Estimates for ideal, clean interfaces

Calculations on Pd16S7(110) deposited on IrO2(100) with ML-estimated r2SCAN+rVV10 yield a work of separation (WoS) of 2.4 J/m².
With ML-estimated r2SCAN+rVV10, we obtain for NbB(001) deposited on InGaSb2(100) [zincblende (110)] (remark: this method failed a lab check: work of separation) a work of separation (WoS) of 1.9 J/m².
With ML-estimated r2SCAN+rVV10, we obtain for fcc Co(111) deposited on AuSn4(001) a work of separation (WoS) of 2.5 J/m².
Calculations on TmAu(111) deposited on HoTe(100) with ML-estimated r2SCAN+rVV10 yield a work of separation (WoS) of 1.5 J/m².
Calculations on Pm-3m ScPt3(100) on P63mc ZnS(10-10) with ML-estimated r2SCAN+rVV10 (remark: this method failed a lab check: work of separation) yield a work of separation (WoS) of 1.6 J/m².
With ML-estimated r2SCAN+rVV10, we obtain for Pb(111) on B-terminated ReB2(0001) (remark: this method has passed no lab check, and failed one on pairs that react) an interfacial cleavage energy of 1 J/m².
With ML-estimated r2SCAN+rVV10, we obtain for Ni(110) deposited on Ca(111) a work of separation (WoS) of 3.1 J/m².
With ML-estimated r2SCAN+rVV10, we obtain for Pnma CaZrO3(010) on P21/c NdS2(010) a work of separation (WoS) of 1.2 J/m².
With ML-estimated r2SCAN+rVV10, we obtain for Mn2Au(001) deposited on HfGeO4(103) (remark: this method failed a lab check: work of separation) a work of separation (WoS) of 2.5 J/m².
Calculations on Mo(100) deposited on HfRu(111) with ML-estimated r2SCAN+rVV10 yield a work of separation (WoS) of 4.9 J/m².
Calculations on SnS2(0001) deposited on AgScO2(11-20) with ML-estimated r2SCAN+rVV10 yield a work of separation (WoS) of 0.5 J/m².
Calculations on Y5Si3(10-10) deposited on MnO2(110) with ML-estimated r2SCAN+rVV10 (remark: this method failed a lab check: work of separation) yield a work of separation (WoS) of 3.8 J/m².
With ML-estimated r2SCAN+rVV10, we obtain for BaMoO3(111) deposited on TlBr(110) (remark: this method failed a lab check: work of separation) a work of separation (WoS) of 1.2 J/m².
Calculations on Im-3m Ta(100) on Cc Ga2Se3(010) with ML-estimated r2SCAN+rVV10 (remark: this method failed a lab check: work of separation) yield a work of separation (WoS) of 2.6 J/m².
Calculations on hexagonal CdS(11-20) deposited on CsPbF3(110) with ML-estimated r2SCAN+rVV10 yield a work of separation (WoS) of 0.4 J/m².
Calculations on PdGa(111) deposited on PtSi(100) with ML-estimated r2SCAN+rVV10 yield a work of separation (WoS) of 3.2 J/m².